Machine-learning estimates, not calculations

Crystal	Symmetry	System	Method	Result
hexagonal GaN	-	Y<sub>Ga</sub>-As<sub>N</sub> associate	ML-estimated HSE06 hybrid DFT	E<sub>b</sub> (neutral pair from neutral constituents, energy cost of separating the pair) -0.37 eV
baddeleyite-type HfO<sub>2</sub>	-	Mo<sub>Hf</sub>-C<sub>Hf</sub> associate	ML-HSE06 hybrid DFT	E<sub>b</sub> ((C<sub>Hf</sub>–Mo<sub>Hf</sub>)′′ from C<sub>Hf</sub>′′ + Mo<sub>Hf</sub><sup>×</sup>, energy cost of separating the pair) 0.6 eV
zinc-blende GaAs	F-43m	interstitial H next to interstitial N	surrogate HSE06 hybrid DFT	E<sub>b</sub> ((H<sub>i</sub>–N<sub>i</sub>)<sup>×</sup> from H<sub>i</sub><sup>•</sup> + N<sub>i</sub>′, energy cost of separating the pair) 1.93 eV
wurtzite ZnO	-	Li<sub>i</sub>-Cl<sub>O</sub> associate	ML-HSE06 hybrid DFT	E<sub>b</sub> ((Cl<sub>O</sub>–Li<sub>i</sub>)<sup>••</sup> from Cl<sub>O</sub><sup>•</sup> + Li<sub>i</sub><sup>•</sup>, energy cost of separating the pair) -0.43 eV
C-type Sc<sub>2</sub>O<sub>3</sub>	-	H<sub>i</sub>-Ca<sub>Sc</sub> associate	ML-HSE06 hybrid DFT	E<sub>b</sub> ((Ca<sub>Sc</sub>–H<sub>i</sub>)′′ from Ca<sub>Sc</sub>′ + H<sub>i</sub>′, energy cost of separating the pair) -0.19 eV
HfSiO<sub>4</sub>	I4<sub>1</sub>/amd	Si<sub>Hf</sub>-In<sub>Si</sub> associate	ML-HSE06 hybrid DFT	E<sub>b</sub> ((In<sub>Si</sub>–Si<sub>Hf</sub>)′ from In<sub>Si</sub>′ + Si<sub>Hf</sub><sup>×</sup>, energy cost of separating the pair) 0.89 eV
zinc-blende InP	F-43m	Se on P's site next to Si on P's site	estimated HSE06 hybrid DFT	E<sub>b</sub> ((Se<sub>P</sub>–Si<sub>P</sub>)<sup>×</sup> from Se<sub>P</sub><sup>•</sup> + Si<sub>P</sub>′, energy cost of separating the pair) 0.25 eV
alpha-quartz SiO<sub>2</sub>	-	Y<sub>Si</sub>-N<sub>O</sub> associate	ML-HSE06 hybrid DFT	E<sub>b</sub> ((N<sub>O</sub>–Y<sub>Si</sub>)′ from N<sub>O</sub><sup>×</sup> + Y<sub>Si</sub>′, energy cost of separating the pair) 0.08 eV
zinc-blende GaP	-	V<sub>P</sub>-Mo<sub>Ga</sub> associate	ML-predicted HSE06 hybrid DFT	E<sub>b</sub> ((Mo<sub>Ga</sub>–V<sub>P</sub>)′ from Mo<sub>Ga</sub><sup>×</sup> + V<sub>P</sub>′, energy cost of separating the pair) 1.66 eV
β-Ga2O3	C2/m	interstitial Cr next to interstitial F	ML-estimated HSE06 hybrid DFT	E<sub>b</sub> ((Cr<sub>i</sub>–F<sub>i</sub>)<sup>•••</sup> from Cr<sub>i</sub><sup>•••</sup> + F<sub>i</sub><sup>×</sup>, energy cost of separating the pair) 0.47 eV
Si<sub>2</sub>N<sub>2</sub>O	Cmc2<sub>1</sub>	Y<sub>Si</sub>-P<sub>Si</sub> associate	estimated HSE06 hybrid DFT	E<sub>b</sub> (E<sub>F</sub> at the CBM, energy cost of separating the pair) -1.07 eV
HfZrO<sub>4</sub>	Pc	O<sub>i</sub>-B<sub>Hf</sub> associate, alloy with ordered site occupancy	ML-HSE06 hybrid DFT	E<sub>b</sub> ((B<sub>Hf</sub>–O<sub>i</sub>)<sup>•</sup> from B<sub>Hf</sub><sup>×</sup> + O<sub>i</sub><sup>•</sup>, energy cost of separating the pair) 1.91 eV
zinc-blende SiGe	F-43m	Sn on Si's site next to interstitial H, an ordered alloy	surrogate HSE06 hybrid DFT	E<sub>b</sub> (neutral pair from neutral constituents, energy cost of separating the pair) 0.18 eV
2H-MoS<sub>2</sub>	P6<sub>3</sub>/mmc	Nb<sub>Mo</sub>-Ga<sub>Mo</sub> associate	ML-HSE06 hybrid DFT	E<sub>b</sub> ((Ga<sub>Mo</sub>–Nb<sub>Mo</sub>)′′′ from Ga<sub>Mo</sub>′′ + Nb<sub>Mo</sub>′, energy cost of separating the pair) -0.85 eV
monoclinic ZrO<sub>2</sub>	P2<sub>1</sub>/c	S<sub>O</sub>-B<sub>Zr</sub> associate	ML-predicted HSE06 hybrid DFT	E<sub>b</sub> ((B<sub>Zr</sub>–S<sub>O</sub>)<sup>••••••</sup> from B<sub>Zr</sub><sup>×</sup> + S<sub>O</sub><sup>••••••</sup>, energy cost of separating the pair) 3.41 eV
anatase (TiO<sub>2</sub>)	-	F<sub>i</sub>-Ba<sub>Ti</sub> associate	surrogate HSE06 hybrid DFT	E<sub>b</sub> (neutral pair from neutral constituents, energy cost of separating the pair) 1.06 eV
diamond cubic Si	Fd-3m	vacancy of Si next to interstitial C	ML-estimated HSE06 hybrid DFT	E<sub>b</sub> (neutral pair from neutral constituents, energy cost of separating the pair) 3.23 eV
fluorite CaF<sub>2</sub>	-	vanadium interstitial adjacent to interstitial F	ML-HSE06 hybrid DFT	E<sub>b</sub> (E<sub>F</sub> at the CBM, energy cost of separating the pair) -0.24 eV
C	Fd-3m	N<sub>i</sub>-Mg<sub>C</sub> associate	ML-HSE06 hybrid DFT	E<sub>b</sub> ((Mg<sub>C</sub>–N<sub>i</sub>)′ from Mg<sub>C</sub>′ + N<sub>i</sub><sup>×</sup>, energy cost of separating the pair) 3.52 eV
rutile GeO<sub>2</sub>	P4<sub>2</sub>/mnm	Na<sub>i</sub>-Mn<sub>i</sub> associate	ML-estimated HSE06 hybrid DFT	E<sub>b</sub> ((Mn<sub>i</sub>–Na<sub>i</sub>)<sup>••</sup> from Mn<sub>i</sub><sup>•</sup> + Na<sub>i</sub><sup>•</sup>, energy cost of separating the pair) 0.04 eV
h-BN	P6<sub>3</sub>/mmc	Li<sub>i</sub>-As<sub>B</sub> associate	ML-estimated HSE06 hybrid DFT	E<sub>b</sub> (E<sub>F</sub> at the CBM, energy cost of separating the pair) 2.88 eV
4H-SiC	P63mc	Si on C's site next to interstitial Li	estimated HSE06 hybrid DFT	E<sub>b</sub> (neutral pair from neutral constituents, energy cost of separating the pair) 0.36 eV
cubic ZnTe	-	P<sub>Te</sub>-Al<sub>Zn</sub> associate	ML-predicted HSE06 hybrid DFT	E<sub>b</sub> (E<sub>F</sub> at midgap, energy cost of separating the pair) 0.67 eV
2H-WSe<sub>2</sub>	P6<sub>3</sub>/mmc	N<sub>i</sub>-H<sub>i</sub> associate	surrogate HSE06 hybrid DFT	E<sub>b</sub> ((H<sub>i</sub>–N<sub>i</sub>)<sup>×</sup> from H<sub>i</sub><sup>•</sup> + N<sub>i</sub>′, energy cost of separating the pair) 1.85 eV
θ-Al<sub>2</sub>O<sub>3</sub>	C2/m	H<sub>i</sub>-Be<sub>i</sub> associate	ML-estimated HSE06 hybrid DFT	E<sub>b</sub> ((Be<sub>i</sub>–H<sub>i</sub>)′ from Be<sub>i</sub><sup>×</sup> + H<sub>i</sub>′, energy cost of separating the pair) 0.34 eV
wurtzite AlN	P63mc	vacancy of Al next to interstitial Na	ML-estimated HSE06 hybrid DFT	E<sub>b</sub> (neutral pair from neutral constituents, energy cost of separating the pair) 5.89 eV
sphalerite ZnSe	-	B on Zn's site next to W on Zn's site	ML-HSE06 hybrid DFT	E<sub>b</sub> ((B<sub>Zn</sub>–W<sub>Zn</sub>)<sup>•••</sup> from B<sub>Zn</sub><sup>•</sup> + W<sub>Zn</sub><sup>••</sup>, energy cost of separating the pair) -0.44 eV
bixbyite In<sub>2</sub>O<sub>3</sub>	-	C<sub>i</sub>-Hf<sub>In</sub> associate	estimated HSE06 hybrid DFT	E<sub>b</sub> (neutral pair from neutral constituents, energy cost of separating the pair) 0.31 eV
zinc-blende GaSb	-	La<sub>Ga</sub>-Be<sub>Ga</sub> associate	ML-predicted HSE06 hybrid DFT	E<sub>b</sub> (neutral pair from neutral constituents, energy cost of separating the pair) 0.19 eV
rock-salt MgO	-	Li<sub>Mg</sub>-Ge<sub>Mg</sub> associate	ML-estimated HSE06 hybrid DFT	E<sub>b</sub> (E<sub>F</sub> at the VBM, energy cost of separating the pair) 0.6 eV
β-Si<sub>3</sub>N<sub>4</sub>	P6<sub>3</sub>/m	Na<sub>i</sub>-Re<sub>Si</sub> associate	ML-predicted HSE06 hybrid DFT	E<sub>b</sub> ((Re<sub>Si</sub>–Na<sub>i</sub>)<sup>•••</sup> from Re<sub>Si</sub><sup>••</sup> + Na<sub>i</sub><sup>•</sup>, energy cost of separating the pair) -1.07 eV